| Compound | Symmetry | Theory | Static dielectric constant |
|---|---|---|---|
| Pb2SnO4 | P42/mbc | ML-r²SCAN | 12.5 |
| BaMg2Sn2O7 | I4/mmm | ML-r²SCAN | 17.6 |
| GeNbWO5F | Cc | ML-r2SCANh | 25.1 |
| Sc3TiZn2In3O13 | P1 | ML-PBE0 | 18.2 |
| Mg2Mo3O8 | P63mc | ML-r2SCAN+U and HSE06 | 11.7 |
| Al5As3Se3 | Pmm2 | ML-r²SCAN | 9.2 |
| Ag3ScGeO5 | Cc | ML-r2SCANh | 12.0 |
| Ba2AlNbO6 | Pmc21 | ML-r²SCAN | 27.3 |
| LaMnSiS4 | P1 | ML-r²SCAN | 16.2 |
| Cs11Ca6U3CuPS22 | P-1 | ML-r2SCAN and r2SCAN+rVV10 | 10.3 |
| LiMgAl3Si9O24 | C2/m | ML-r²SCAN | 5.15 |
| BaYCo4O7 | Cmc21 | ML-r2SCAN and HSE06 | 15.3 |
| Ta2NbSb3O15 | Imm2 | ML-r²SCAN | 22.8 |
| Mg2Si2AsP3 | C2 | ML-r²SCAN | 10.3 |
| RaFe2(As2O7)2 | C2/c | ML-r2SCAN+U and HSE06 | 10.7 |
| Ag2CaIrO4 | I-4 | ML-HSE06 | 12.5 |
| MnSnPbO4 | P2/m | ML-HSE06 | 21.6 |
| MgCuP | Pnma | ML-r²SCAN | 22.9 |
| Zn4Ga3Al5O16 | R32 | ML-HSE06 | 9.7 |
| CsNaTiO3 | P63/mmc | ML-HSE06 | 12.6 |
| La4Ti3O12 | Pc | ML-r²SCAN | 56.1 |
| Pb2YMoO6 | P21/c | ML-r2SCAN+U and HSE06 | 73 |
| La4CaAl2SiO12 | R-3 | ML-r²SCAN | 27.7 |
| Cu2MgTe2 | P-1 | ML-r²SCAN | 15.9 |